Machine-learning estimates, not calculations

monoclinic HfO2, N on O's site next to a vacancy of Hf / ML-predicted HSE06 (remark: shallow levels aren't counted) / transition level above valence band (-2/-3) 3.12 eV
wurtzite GaN, N on Ga's site next to interstitial F / ML-predicted HSE06 (remark: shallow levels aren't counted) / transition level above valence band (0/-1) 2.45 eV
alpha-quartz SiO2 (space group P3221), Y on Si's site next to interstitial F / ML-predicted HSE06 (remark: shallow levels aren't counted) / +2/+1 ionization level above the VBM 0.07 eV
theta-Al2O3, complex of substitutional Ag on the Al sublattice and a C atom occupying an Al site / ML-HSE06 (remark: shallow levels aren't counted) / E(-1/-2) − E_VBM 5.58 eV
rock-salt MgO, nearest-neighbour configuration of the Co interstitial and an interstitial F atom / estimated HSE06 (remark: shallow levels aren't counted) / ε(0/-1) above the valence band maximum 5.82 eV
germanium, complex of substitutional P on the Ge site and the C_i defect at nearest-neighbour separation / ML-predicted HSE06 (remark: shallow levels aren't counted) / transition level above valence band (+1/0) 0.35 eV
InGaZnO4 (space group P2/m), nearest-neighbour configuration of B on the Ga sublattice and one Ba atom in place of a host Ga atom, an ordered alloy / estimated HSE06 (remark: shallow levels aren't counted) / +2/+1 ionization level above the VBM 0.02 eV
diamond cubic Si, nearest-neighbor pair of a silicon atom at an interstitial site and interstitial iron / ML-HSE06 (remark: shallow levels aren't counted) / E(+1/0) − E_VBM 0.44 eV
bixbyite In2O3 (space group Ia-3), one Si atom in place of a host In atom paired with Mo on the In sublattice at nearest-neighbour distance / ML-HSE06 (remark: shallow levels aren't counted) / +3/+2 level relative to the VBM 2.28 eV
diamond, Cl on C's site next to interstitial H / ML-predicted HSE06 (remark: shallow levels aren't counted) / 0/-1 charge-state transition energy above the VBM 5.07 eV
hafnon, HfSiO4, 1NN complex of one In atom in place of a host Si atom with substitutional Zr on the Si site / ML-predicted HSE06 (remark: shallow levels aren't counted) / ε(-1/-2) above the valence band maximum 6.95 eV
β-Ga2O3, S_O substitution beside P replacing a Ga atom / ML-predicted HSE06 (remark: shallow levels aren't counted) / energy of the +4/+2 transition above the valence band top 1.03 eV
rhombohedral LaAlO3, empty La lattice site with a vacant La site as its nearest neighbour / estimated HSE06 (remark: shallow levels aren't counted) / transition level above valence band (-5/-6) 1.59 eV
Hf0.5Zr0.5O2 in hafnia's polar orthorhombic form, with Hf and Zr in alternate (001) planes, Zn substituting for Zr in the first coordination shell of a vacant O site / ML-estimated HSE06 (remark: shallow levels aren't counted) / transition level for -2/-4 relative to the VBM 5.32 eV
2H-WSe2 (space group P63/mmc), Ga_Se-V_W pair / ML-predicted HSE06 (remark: shallow levels aren't counted) / -1/-2 thermodynamic level (from VBM) 1.17 eV
4H-SiC, N_i defect and a single As atom replacing C side by side / ML-estimated HSE06 (remark: shallow levels aren't counted) / position of the +1/0 level above the VBM 1.18 eV
sinoite (Si2N2O), Ga atom occupying a Si site paired with the N vacancy / ML-HSE06 (remark: shallow levels aren't counted) / E(0/-1) − E_VBM 4.16 eV
β-Si3N4, nearest-neighbour configuration of the Si vacancy and Fe at an interstitial site / ML-estimated HSE06 (remark: shallow levels aren't counted) / thermodynamic charge transition level (-2/-3) from the valence band 3.92 eV
monoclinic ZrO2, complex of iron in place of one zirconium atom and an Y_Zr substitution / ML-predicted HSE06 (remark: shallow levels aren't counted) / energy of the -1/-2 transition above the valence band top 1.56 eV